Estimates for ideal, clean interfaces

* PdHg(111) [P4/mmm]/TaIr3(100) [Pm-3m]: ML-estimated r²SCAN+rVV10 ideal work of separation 3.83 J/m^2
* YPt2(110) [Fd-3m]/CuGaS2(110) [I-42d]: ML-estimated r²SCAN+rVV10 (remark: this method failed a lab check: work of separation) ideal work of separation 1.84 J/m^2